Machine-learning estimates, not calculations

1. SiGe [F-43m, cubic], interstitial Mg (Mg(i)) diffusion, ordered zinc-blende, q = 0: ML-DFT (r2SCAN) migration barrier 1.41 eV
2. ZnO [P63mc], Sr migration by the interstitial mechanism, wurtzite, charge +2: ML-predicted DFT (r2SCAN) migration barrier 0.64 eV